Surrogate-model predictions

estimated r²SCAN+rVV10 predicts that the Pt₃Ge (112)/Bi (01-12) interface has a work of separation of 1.9 J/m².
estimated r²SCAN+rVV10 predicts that the Nb₃Pt (110)/Pd₁₆S₇ (110) interface has a work of separation of 4.41 J/m².
estimated r²SCAN+rVV10 gives the WN (10-12)/Cu₃Sn (100) interface a work of separation of 3.34 J/m².
estimated r²SCAN+rVV10 predicts that the Pd₃Te₂ (021)/Mg₂GeO₄ (111) interface (remark: this method failed a lab check: work of separation) has a work of separation of 1.26 J/m².
estimated r²SCAN+rVV10 predicts that RuAl(110) on ZnGa2O4(001) (spinel structure) (remark: this method failed a lab check: a work of adhesion's change between two substrates) has a work of separation of 1.4 J/m².
estimated r²SCAN+rVV10 gives the MoP₂ (010)/MgSe (100) interface (remark: this method failed a lab check: work of separation) a work of separation of 0.34 J/m².
estimated r²SCAN+rVV10 gives the LaCu₂ (0001)/Ag₄SiO₄ (101) interface (remark: this method failed a lab check: work of separation) a work of separation of 3.74 J/m².
estimated r²SCAN+rVV10 gives the SnSb₂Te₄ (0001)/AlGaN₂ (100) [wurtzite (11-20)] interface a work of separation of 0.48 J/m².
estimated r²SCAN+rVV10 predicts that the LaH₂ (110)/Ta₃Al₂C (110) interface has a work of separation of 1.97 J/m².
estimated r²SCAN+rVV10 predicts that the In (101)/NbFeSb (110) interface (remark: this method failed a lab check: work of separation) has a work of separation of 1.86 J/m².
estimated r²SCAN+rVV10 predicts that P-6m2 MoC(10-10) on Pa-3 PtP2(100) (remark: this method failed a lab check: work of separation) has a work of separation of 3.41 J/m².
estimated r²SCAN+rVV10 gives the PdSb₂ (100)/NbRh₃ (111) interface a work of separation of 2.69 J/m².
estimated r²SCAN+rVV10 gives the Ti₅Te₄ (100)/AlGa₃N₄ (010) [wurtzite (11-20)] interface (remark: this method failed a lab check: work of separation) a work of separation of 0.47 J/m².
estimated r²SCAN+rVV10 predicts that the Ni₂Si (001)/YScO₃ (110) interface (remark: this method failed a lab check: work of separation) has a work of separation of 1.37 J/m².
estimated r²SCAN+rVV10 predicts that the CaZrO₃ (010)/Cu₃TaSe₄ (100) interface has a work of separation of 1.03 J/m².
estimated r²SCAN+rVV10 gives the TaSi₂ (0001)/Nb (110) interface a work of separation of 4.87 J/m².